Machine-learning estimates, not calculations

Q: What does ML-predicted r²SCAN+rVV10 give for Pbcn FeAl3Si2(001) on I4/m Ba2CaWO6(110) (remark: this method failed a lab check: work of separation)?
A: The work of separation is 2.41 J/m².

Task: estimate the ML-predicted r²SCAN+rVV10 result for rock-salt TbTe(100) with a hexagonal MnBi(10$\bar{1}$0) overlayer.
Answer: work of separation 0.85 J/m²

Task: estimate the ML-predicted r²SCAN+rVV10 result for CsCl-type YbIn(110) with a trigonal IrGe$_{4}$(10$\bar{1}$1) overlayer.
Answer: work of separation 1.89 J/m²

Q: What does ML-predicted r²SCAN+rVV10 give for R-3m SmSI(0001) on Pnma SnSe(100)?
A: The work of separation is 0.23 J/m².

Task: estimate the ML-predicted r²SCAN+rVV10 result for hexagonal PtSb(10$\bar{1}$0) with a cubic LaPb$_{3}$(110) overlayer.
Answer: work of separation 1.34 J/m²

Task: estimate the ML-predicted r²SCAN+rVV10 result for rhombohedral InF$_{3}$(01$\bar{1}$2) with a tetragonal Ba$_{3}$SiO$_{5}$(110) overlayer.
Answer: work of separation 2.16 J/m²

Q: What does ML-predicted r²SCAN+rVV10 give for rock-salt InTe(100) with a CsCl-type LiTl(100) overlayer?
A: The work of separation is 1.04 J/m².

Task: estimate the ML-predicted r²SCAN+rVV10 result for monoclinic SrGa$_{4}$O$_{7}$(001) with a cubic CdTe(110) overlayer.
Answer: work of separation 0.89 J/m²

Task: estimate the ML-predicted r²SCAN+rVV10 result for Fm-3m Au(100) on Pm-3m HoTl(111).
Answer: work of separation 2.71 J/m²

Task: estimate the ML-predicted r²SCAN+rVV10 result for Fm-3m SrO(100) on P63/mmc Na3As(0001).
Answer: work of separation 0.46 J/m²

Q: What does ML-predicted r²SCAN+rVV10 give for I4/mcm Mo5Si3(110) on P21/m Ta2Se3(10-1)?
A: The work of separation is 1.41 J/m².

Q: What does ML-predicted r²SCAN+rVV10 give for P63/mmc Cr2AlC(10-10) on Pnma Cr3C2(101)?
A: The work of separation is 4.54 J/m².

Q: What does ML-predicted r²SCAN+rVV10 give for cubic CsPbCl$_{3}$(100) with a tetragonal HfO$_{2}$(001) overlayer?
A: The work of separation is 0.45 J/m².

Task: estimate the ML-predicted r²SCAN+rVV10 result for rhombohedral PtTe(0001) with a hexagonal Mo$_{2}$GaC(0001) overlayer.
Answer: work of separation 2.53 J/m²

Q: What does ML-predicted r²SCAN+rVV10 give for P-3m1 SrMg2As2(10-11) on Cmcm AgCuS(100)?
A: The work of separation is 0.71 J/m².

Q: What does ML-predicted r²SCAN+rVV10 give for L12 HfIr$_{3}$(100) with an orthorhombic Ru$_{5}$Si$_{3}$(110) overlayer?
A: The work of separation is 5 J/m².